Machine-learning estimates, not calculations

{"formula": "rhombohedral LaAlO3", "sg": "R-3c", "case": "one As atom in place of a host La atom immediately neighbouring a single O vacancy", "xc": "surrogate HSE06", "binding energy (positive if they attract) (Fermi level at mid-gap) [eV]": 0.76}
{"formula": "4H-SiC", "case": "Cl on C's site next to O on C's site", "xc": "surrogate HSE06", "pair binding energy (Cl_C(+1) + O_C(+1) → Cl_C–O_C(+2)) [eV]": 1.03}
{"formula": "wurtzite AlN", "case": "Hf on Al's site next to Si on N's site", "xc": "estimated HSE06", "binding energy (positive if they attract) (between neutral defects) [eV]": 3.34}
{"formula": "bixbyite In2O3", "sg": "Ia-3", "case": "Mo on the In sublattice with Mo on the In sublattice as its nearest neighbour", "xc": "ML-estimated HSE06", "energy lowering upon pairing, Mo_In(+2) + Mo_In(+3) → Mo_In–Mo_In(+5) [eV]": -1.89}
{"formula": "α-Al2O3", "sg": "R-3c", "case": "Fe-on-Al substitution paired with substitutional Mg on the Al site at nearest-neighbour distance", "xc": "ML-estimated HSE06", "binding energy with pair and constituents neutral [eV]": 1.1}
{"formula": "polar orthorhombic HfO2", "case": "substitutional Ba on the Hf sublattice next to a H_i interstitial", "xc": "estimated HSE06", "neutral-state association energy [eV]": 4.41}
{"formula": "diamond", "case": "F_i-N_i complex", "xc": "ML-estimated HSE06", "fixed-charge binding energy for F_i(-1) + N_i(0) → F_i–N_i(-1) [eV]": 1.11}
{"formula": "rock-salt MgO", "case": "complex of substitutional B on the Mg sublattice and C on the Mg site", "xc": "surrogate HSE06", "binding energy for B_Mg(+1) + C_Mg(+2) → B_Mg–C_Mg(+3) [eV]": 0.86}
{"formula": "wurtzite GaN", "case": "1NN complex of a vacant Ga site with Si on the Ga sublattice", "xc": "ML-predicted HSE06", "binding energy in the neutral charge state [eV]": 2.66}
{"formula": "InGaZnO4", "sg": "P2/m", "case": "substitutional Zn on the Ga site as a nearest neighbour of the La_Ga substitutional defect, an ordered alloy", "xc": "ML-estimated HSE06", "fixed-charge binding energy for La_Ga(+1) + Zn_Ga(0) → La_Ga–Zn_Ga(+1) [eV]": 0.42}
{"formula": "zircon-type HfSiO4", "case": "Sc_Hf-V_Hf complex", "xc": "ML-predicted HSE06", "stabilization energy of the pair in Sc_Hf(-1) + v_Hf(+2) → Sc_Hf–v_Hf(+1) [eV]": 0.44}
{"formula": "beta-Ga₂O₃", "case": "complex formed by the vanadium interstitial and the Cr interstitial", "xc": "ML-HSE", "binding energy E_b (Crᵢ× + vanadiumᵢ• ⇌ (Crᵢ–vanadiumᵢ)•, positive = bound) [eV]": 0.85}
{"formula": "baddeleyite (ZrO2)", "case": "Na at a site normally held by Zr and substitutional C on the O site on neighbouring sites", "xc": "ML-estimated HSE06", "binding energy associated with C_O(+4) + Na_Zr(-3) → C_O–Na_Zr(+1) [eV]": 3.7}
{"formula": "zinc-blende CdTe", "sg": "F-43m", "case": "extra O atom between lattice sites directly beside an interstitial O atom", "xc": "surrogate HSE06", "complex binding energy for total charge +1 [eV]": 0.31}
{"formula": "cubic Sc2O3", "sg": "Ia-3", "case": "Cd on Sc's site next to F on O's site", "xc": "ML-estimated HSE06", "binding energy (positive if they attract) (Cd_Sc(0) + F_O(+1) → Cd_Sc–F_O(+1)) [eV]": 0.27}
{"formula": "c-BN", "case": "substitutional indium on the boron sublattice paired with tungsten substituting for boron", "xc": "ML-HSE06", "binding energy in the neutral charge state [eV]": 0.4}
{"formula": "ZrSiO4", "sg": "I41/amd", "case": "Mo_Zr-Sn_Zr complex", "xc": "ML-HSE06", "energy gain upon Mo_Zr(0) + Sn_Zr(-2) → Mo_Zr–Sn_Zr(-2) [eV]": 0.22}
{"formula": "c-Si", "case": "Bi on Si's site next to interstitial Na", "xc": "surrogate HSE06", "equilibrium binding energy at mid-gap [eV]": -0.34}
{"formula": "zinc-blende GaAs", "case": "B atom occupying a Ga site next to a F_i interstitial", "xc": "ML-estimated HSE06", "Fermi-level-dependent binding energy at the valence band's top [eV]": 0.27}
{"formula": "Hf0.5Zr0.5O2 in hafnia's polar orthorhombic form, with Hf and Zr in alternate (001) planes", "case": "H interstitial immediately neighbouring the Ag_Zr substitutional defect", "xc": "ML-estimated HSE06", "energy gain upon Ag_Zr(-1) + H_i(+1) → Ag_Zr–H_i(0) [eV]": 0.77}
{"formula": "bulk 2H-MoS2", "case": "extra C atom between lattice sites next to an interstitial Co atom", "xc": "ML-predicted HSE06", "binding energy (positive if they attract) (C_i(+1) + Co_i(+1) → C_i–Co_i(+2)) [eV]": -0.07}
{"formula": "α-SnO", "sg": "P4/nmm", "case": "one C atom in place of a host Sn atom and a single Fe atom replacing Sn side by side", "xc": "ML-predicted HSE06", "neutral complex dissociation energy [eV]": 0.22}
{"formula": "quartz (SiO2)", "sg": "P3221", "case": "Be_Si-S_O pair", "xc": "surrogate HSE06", "complex binding energy for total charge -1 [eV]": 2.33}
{"formula": "zinc-blende InP", "sg": "F-43m", "case": "Cr_i-Fe_i complex", "xc": "ML-predicted HSE06", "charge-conserving binding energy for Cr_i(0) + Fe_i(0) → Cr_i–Fe_i(0) [eV]": 0.46}
{"formula": "tungstenite (WS2)", "sg": "P63/mmc", "case": "one Y atom in place of a host W atom directly beside F occupying one S site", "xc": "surrogate HSE06", "binding energy with pair and constituents neutral [eV]": 2.34}
{"formula": "orthorhombic Si2N2O", "case": "Ca on Si's site next to interstitial C", "xc": "ML-estimated HSE06", "energy released by the reaction Ca_Si(0) + C_i(+1) → Ca_Si–C_i(+1) [eV]": 2.65}
{"formula": "CuAu-I ordered InGaAs2", "sg": "P-4m2", "case": "nearest-neighbor pair of Y replacing an In atom and a Re_Ga substitution, an ordered alloy", "xc": "ML-estimated HSE06", "binding energy for all-neutral constituents [eV]": 0.08}
{"formula": "zincite (ZnO)", "case": "one In atom in place of a host Zn atom and a single C atom replacing O side by side", "xc": "surrogate HSE06", "binding energy (positive if they attract) (Fermi level at the valence band's top) [eV]": -1.47}
{"formula": "cubic ZnSe", "case": "F_i interstitial next to an extra, interstitial iron atom", "xc": "ML-estimated HSE06", "binding energy (positive if they attract) (F_i(-1) + Fe_i(+1) → F_i–Fe_i(0)) [eV]": 0.65}
{"formula": "fluorite CeO2", "case": "phosphorus in place of one cerium atom paired with a rhenium atom occupying a cerium site", "xc": "ML-estimated HSE06", "complex binding energy, P_Ce(-1) + Re_Ce(+1) → P_Ce–Re_Ce(0) [eV]": 0.86}
{"formula": "rutile SnO2", "sg": "P42/mnm", "case": "B at a Sn site next to B at a Sn site", "xc": "ML-predicted HSE06", "reaction energy gain for B_Sn(0) + B_Sn(+1) → B_Sn–B_Sn(+1) [eV]": 1.74}
{"formula": "β-Si3N4", "case": "Al_Si-Fe_Si complex", "xc": "estimated HSE06", "binding energy (positive if they attract) (between neutral defects) [eV]": 0.53}